Machine-learning estimates, not calculations

m-HfO2, vacancy-Cu pair (v_Hf–Cu_i)
functional: estimated HSE06
remark: shallow levels aren't counted
ε(2+/1+) − Ev: 0.94 eV